Output of a DFT surrogate for possibly hypothetical materials.

Compound, Space group, Case, Functional, Remark, Result
"cobalt-aluminum-boron amorphous alloy (82 at.% Co, 8 at.% Al and 10 at.% B)", -, -, ML-r²SCAN, a learned potential made the glass, density 8.11 g/cm³
ErGa3 deposited on Ga2AsSb (110), -, -, ML-r²SCAN, -, interface energy 0.48 J/m²
SrLuCr4O7, P21/m, -, ML-r²SCAN+U, -, electron effective mass 2.73 m_e
tungsten carbide-structured MoC (10−11) with an Ir (001) overlayer, -, -, ML-r²SCAN+rVV10, this method failed a lab check, work of separation 5.18 J/m²
CdS, P63mc, "Cd on S's site, in the growth that favours it most", ML-r²SCAN with HSE06 band edges, further charges may be stable, formation energy with Fermi level in mid gap 1.44 eV
La2In2Ga, "C2/m, no. 12", -, ML-r²SCAN, -, bulk modulus 53 GPa
monolayer GaTe on TaN(110), -, -, ML-r²SCAN+rVV10, -, unrelaxed work of separation 1.56 J/m²
TaNi5Pd6, "I4/m, no. 87", -, ML-r²SCAN, -, predicted band gap 0.00 eV
Ba3P2Se8, P21/c, "I on Se's site, in the growth that favours it most", ML-r²SCAN+rVV10 with HSE06 band edges, further charges may be stable, formation energy with Fermi level in mid gap 1.79 eV
AlAs0.4375Sb0.5625/AlAs0.25Sb0.75 on ZnTe(001), -, -, ML-HSE06+SOC, this method failed a lab check, electron barrier from the first layer into the second 0.13 eV
Y8Hg11, "Imm2, no. 44", -, ML-r²SCAN, -, resistivity at 300 K 94 μΩ cm
BaBe2(PO4)2, "P-3m1, no. 164", -, ML-r²SCAN, -, hole mass 2.72 m_e
RbTaO2N2H4, "P4_32_12, no. 96", -, ML-r²SCAN, -, electronic permittivity 3.11
Na dissolved in Al at 550 K, -, -, ML-r²SCAN, -, free energy of segregation to grain boundaries -0.81 eV
"α-Pt2Si (100)/TiO2 (110) [P4_2/mnm] contact, coincidence cell 4", -, -, ML-r²SCAN+rVV10 with HSE06 band edges, this method failed a lab check, electron barrier 0.51 eV
NiMnO3, "Pnnm, no. 58", "neutral O monovacancy (VO), O-rich conditions", ML-r²SCAN+U, -, formation energy 3.26 eV